# Output of a DFT surrogate (not calculations)

When the Zr$_{La}$ defect in hexagonal Cu1 La3 Se7 Sn1 [P6$_{3}$] is calculated with ML-DD-RSH-CAM (remark: further charges may be stable), the transition level above valence band (+1/0) is 1.86 eV.